# Output of a DFT surrogate (not calculations)

Crystal; Symmetry; System; Theory; Remark; Result
NaZn3; Fm-3m; (111) surface; ML-r²SCAN+rVV10; -; work function 2.77 eV
PrOs2; P63/mmc; (11-20) surface; ML-RPBE; -; adsorption energy of CO by RPBE -2.46 eV
Mg3Sb2; P-3m1; N incorporated on the Sb sublattice (N_{Sb}); an ML model of the study of a defect (r²SCAN+rVV10, against HSE06's band edges); further charges may be stable; defect's formation energy in mid-gap, under the growth that favours it 1.52 eV
B0.71Si0.2Lu0.09O1.6 glass; -; -; ML-DFT-r2SCAN; a learned potential made the glass; static dielectric constant 4.48
Al2Fr3H9; P63/mmc; -; ML-DFT-r2SCAN; -; static permittivity 7.3
La(001) on CaMoO4(001) (scheelite structure); -; -; ML-r²SCAN+rVV10; this method failed a lab check; work of separation 2.02 J/m²
CdZn3SrBa3S8; P21; -; ML-r²SCAN+rVV10; -; mean electron mass 0.40 m_e
magnesium in copper at 600 K; -; -; ML-DFT-r2SCAN; -; free energy of segregation to grain boundaries -0.46 eV
amorphous SiO2/HfO2 stack with an oxide layer whose cations are 50% tantalum and 50% thulium; -; -; ML-DFT-r2SCAN; "a learned potential made the glass; this method failed a lab check; the HfO2 is largely crystalline"; threshold shift -0.083 V
AlGa10ZnZr4; Pmm2; Zr vacancy diffusion, path: the easiest; ML-r²SCAN+rVV10 on a learned potential's paths; -; migration barrier 2.71 eV
Mg2CaAs2; P-3m1; Sc incorporated on the Ca sublattice (Sc_{Ca}); ML-r²SCAN with HSE06 band edges; further charges may be stable; transition level above valence band (0/-1) 1.95 eV
LaLuTe3; Fddd; neutral Te vacancy, Te-rich; ML-r²SCAN+rVV10; -; defect formation energy 3.78 eV
ZnDySb; C222; -; ML-DFT-r2SCAN; -; phonon-limited resistivity at 300 K 43.1 μΩ cm
Cu (111) on a ZnTiO3 (10−14) substrate; -; -; ML-r²SCAN+rVV10 with HSE06 band edges; -; electron barrier 1.41 eV
Sn2NbTi; P1; (10-2) face; ML-DFT-r2SCAN; -; work function 4.29 eV
TiPd3; Pm-3m; -; ML-DFT-r2SCAN; -; energy of formation -0.64 eV/atom